A fitted model's guesses for materials that may not exist (not simulated directly)

At the ML-r2SCAN meta-GGA level, CaPdGa₆(112) surface (P4/mmm) shows an electron work function of 4.3 eV.

According to ML-r2SCAN meta-GGA, ordered LaNdMo₁.₅W₁.₅O₁₂ (P2₁/m) (remark: 4f levels left out) has a predicted electronic band gap of 3.7 eV.

According to ML-HSE06 + spin-orbit coupling, Si/Mg₀.₀₆₂₅Zn₀.₉₃₇₅Se, coherently strained to (001)-oriented Si₀.₇₅Ge₀.₂₅ (remark: this method failed a lab check) has an electron barrier from Si into Zn₀.₉₃₇₅Mg₀.₀₆₂₅Se of 0.4 eV.

At the ML-r2SCAN meta-GGA level, Ti2V2As2S7O7 (Cmm2) (remark: without LO-TO splitting) shows an ω_max(Γ) of 860 cm^-1.

According to ML-r2SCAN meta-GGA, amorphous Fe59B37Cu4 (remark: a learned potential made the glass) has a formation energy per atom of 0.0 eV atom⁻¹.

At the ML-r2SCAN+rVV10 with HSE06 band edges level, Li on Zn's site in HgZnSe2 (Pna21) (in the growth that favours it most) (remark: further charges may be stable) shows a defect formation energy at mid-gap of 0.2 eV.

According to ML-r2SCAN+rVV10, Sr7GdLuZn7As7I13 (P21) has a predicted electronic band gap of 1.2 eV.

At the ML-r2SCAN+rVV10 level, glassy Si₀.₈₃Mg₀.₁₇O₀.₈₆N₀.₆₅ (remark: a learned potential made the glass) shows a density ρ of 2.8 g/cc.

At the ML-r2SCAN+rVV10 with HSE06 band edges level, CuAu(101) on GaN(11−20) (wurtzite structure) shows an n-SBH of 1.5 eV.

According to ML-r2SCAN meta-GGA, Y₁₆ZrIn₄Ga (P2₁) has a G of 29 GPa.

According to ML-r2SCAN+rVV10, Ti₃Cu₂H₂₂S₂N₃O₁₈ (P1̄) has a formation enthalpy of -1.3 eV atom⁻¹.

According to ML-GGA-PBEsol, Sc2W3Ge4 (Pnma) has a bulk resistivity at room temperature of 112 μΩ cm.

According to ML-r2SCAN+rVV10, Cs2Ge2Se5 (C2/c) has a predicted electronic band gap of 2.1 eV.

According to ML-r2SCAN meta-GGA, CoSi2 on 6H-SiC(0001) has an interface energy per unit area of 1.7 J/m^2.

According to ML-r2SCAN meta-GGA, Bi₃AsTe₆(0001) surface (R3m) has a VBM depth below vacuum of 5.3 eV.

According to ML-HSE06 hybrid DFT, vanadium substituting for Sn in Ag₂SnSSe₂ (Cmc2₁) (remark: further charges may be stable) has a (0/-) thermodynamic transition level above the valence band edge of 0.5 eV.

At the ML-r2SCAN meta-GGA level, Sc₃VPt₄ (Pmmm) shows a formation enthalpy of -1.1 eV atom⁻¹.

At the ML-r2SCAN meta-GGA level, the Ge–Si antisite pair in Sr₂Ge₂Si (C2/m) (charge: 0) shows a formation energy of a close antisite pair of 0.1 eV.

According to ML-HSE06 + spin-orbit coupling, Si₀.₅₆₂₅Ge₀.₄₀₆₂₅Sn₀.₀₃₁₂₅/Ge₀.₈₁₂₅Si₀.₁₈₇₅, coherently strained to (001)-oriented AlAs (remark: this method failed a lab check) has an electron barrier from Si₀.₅₆₂₅Ge₀.₄₀₆₂₅Sn₀.₀₃₁₂₅ into Si₀.₁₈₇₅Ge₀.₈₁₂₅ of 0.3 eV.

According to ML-r2SCAN meta-GGA, CuScW2O8 (P-1) has a G of 54 GPa.

According to ML-r2SCAN meta-GGA, Nb₅P₃ (Pnma) has a predicted electronic band gap of 0.0 eV.

According to ML-r2SCAN meta-GGA, the GaN (0001)–Y interface has an interface energy per unit area of -3.2 J/m^2.

According to ML-r2SCAN meta-GGA, the Ni–Ta antisite pair in NiTa₄O₁₁ (P6₃22) (charge: 0) has a formation energy of a close antisite pair of 1.6 eV.

At the ML-r2SCAN+rVV10 level, Ag₂Lu₂Se₃(0001) surface (R3̄m) shows an electron work function of 4.0 eV.